Surrogate-model predictions

Na (110)/PbWO4 (101) (scheelite structure) was studied in surrogate r2SCAN+rVV10 (remark: this method failed a lab check: a work of adhesion's change between two substrates), where its work of separation equals 0.84 J/m².

the HfB2 (0001) [P6/mmm]/IrF3 (01-12) [R-3c] interface was studied in surrogate r2SCAN+rVV10 (remark: this method failed a lab check: work of separation), where its work of separation equals 3.82 J/m².

Within surrogate r2SCAN+rVV10, the Nb (111) [Im-3m]/Ir2Si (001) [Pnma] interface is found to have a work of separation of 5.31 J/m².

the WP2 (010) [Cmc21]/Dy (0001) [P63/mmc] interface was studied in surrogate r2SCAN+rVV10, where its work of separation equals 3.51 J/m².

Within surrogate r2SCAN+rVV10, the Ti (10-10) [P63/mmc]/LaSn3 (110) [Pm-3m] interface is found to have a work of separation of 3.25 J/m².

Within surrogate r2SCAN+rVV10, the HoHg (110) [Pm-3m]/LaAlO3 (110) [Pm-3m] interface (remark: this method failed a lab check: work of separation) is found to have a work of separation of 2.12 J/m².

the MgCu2 (111) [Fd-3m]/MoS2 (0001) [P63/mmc] interface was studied in surrogate r2SCAN+rVV10 (remark: this method failed a lab check: work of separation), where its work of separation equals 0.97 J/m².

Within surrogate r2SCAN+rVV10, the SiO2 (10-10) [P3221]/CaMgC2O6 (10-11) [R-3] interface is found to have a work of separation of 1.64 J/m².

Within surrogate r2SCAN+rVV10, the LuRh2 (110) [Fd-3m]/TbTe (100) [Fm-3m] interface is found to have a work of separation of 2.19 J/m².

the BeSiN2 (100) [Pna21]/CoF2 (101) [P42/mnm] interface was studied in surrogate r2SCAN+rVV10, where its work of separation equals 2.71 J/m².

Within surrogate r2SCAN+rVV10, the Sm2O2S (0001) [P-3m1]/Pd3P2S8 (0001) [P-3m1] interface is found to have a work of separation of 0.26 J/m².

Within surrogate r2SCAN+rVV10, the NdMg2 (111) [Fd-3m]/ZrTe3 (10-1) [P21/m] interface is found to have a work of separation of 2.04 J/m².

the Pd4S (110) [P-421c]/Ti3InN (100) [Pm-3m] interface was studied in surrogate r2SCAN+rVV10, where its work of separation equals 3.96 J/m².

Within surrogate r2SCAN+rVV10, P-6m2 MoC(10-11) on I4/mcm Ir3Si(110) is found to have a work of separation of 5.25 J/m².

Within surrogate r2SCAN+rVV10, the ZrGeTe4 (010) [Cmc21]/CuInSe2 (110) [I-42d] interface is found to have a work of separation of 0.3 J/m².

the Ta (100) [Im-3m]/CoSn2 (110) [I4/mcm] interface was studied in surrogate r2SCAN+rVV10, where its work of separation equals 3.77 J/m².

the Mo3Si (100) [Pm-3n]/GeAsSe (001) [Pnna] interface was studied in surrogate r2SCAN+rVV10 (remark: this method failed a lab check: work of separation), where its work of separation equals 2.14 J/m².

C2/m Sr2Ru3O10(10-1) on I4/mmm Sr3Ti2O7(001) was studied in surrogate r2SCAN+rVV10 (remark: this method failed a lab check: work of separation), where its work of separation equals 0.93 J/m².

the CrB (111) [Cmcm]/Ca2SnO4 (101) [Pbam] interface was studied in surrogate r2SCAN+rVV10 (remark: this method failed a lab check: work of separation), where its work of separation equals 1.49 J/m².

Within surrogate r2SCAN+rVV10, the Nb3Sn (110) [Pm-3n]/Cu2ZnSnS4 (001) [I-4] interface (remark: this method failed a lab check: work of separation) is found to have a work of separation of 3.66 J/m².

Within surrogate r2SCAN+rVV10, the GdSb (100) [Fm-3m]/RbH (100) [Fm-3m] interface (remark: this method failed a lab check: work of separation) is found to have a work of separation of 0.54 J/m².

Within surrogate r2SCAN+rVV10, the Au (100) [Fm-3m]/Y3Ge5 (001) [Fdd2] interface is found to have a work of separation of 2.5 J/m².

the TiAlN2 (001) [P4/mmm] [rock salt (100)]/CaBr2 (100) [Pnnm] interface was studied in surrogate r2SCAN+rVV10 (remark: this method failed a lab check: work of separation), where its work of separation equals 0.46 J/m².

Within surrogate r2SCAN+rVV10, the Cs2GeF6 (111) [Fm-3m]/CaSnO3 (0001) [R-3] interface is found to have a work of separation of 0.46 J/m².

Within surrogate r2SCAN+rVV10, K (110)/Al-terminated LiAlO2 (101) (γ-LiAlO2 structure) (remark: this method failed a lab check: a work of adhesion's change between two substrates) is found to have a work of separation of 0.9 J/m².

the TaN (100) [Fm-3m]/CuInO2 (11-20) [R-3m] interface was studied in surrogate r2SCAN+rVV10 (remark: this method failed a lab check: work of separation), where its work of separation equals 1.97 J/m².

Within surrogate r2SCAN+rVV10, P63/mmc V2GaC(0001) on P63/mmc CuS(0001) is found to have a work of separation of 4.85 J/m².

Pnnm PtGe2(010) on Pnma Nb2C(011) was studied in surrogate r2SCAN+rVV10, where its work of separation equals 2.84 J/m².

Within surrogate r2SCAN+rVV10, the NbGe2 (10-10) [P6222]/CdSe (11-20) [P63mc] interface (remark: this method failed a lab check: work of separation) is found to have a work of separation of 1.2 J/m².

the Ti3SiC2 (10-12) [P63/mmc]/SrS (100) [Fm-3m] interface was studied in surrogate r2SCAN+rVV10 (remark: this method failed a lab check: work of separation), where its work of separation equals 0.65 J/m².

the TiO (20-1) [C2/m]/Y5Si3 (10-10) [P63/mcm] interface was studied in surrogate r2SCAN+rVV10, where its work of separation equals 1.9 J/m².

Within surrogate r2SCAN+rVV10, the V3B4 (001) [Immm]/ThNi2 (0001) [P6/mmm] interface is found to have a work of separation of 5.54 J/m².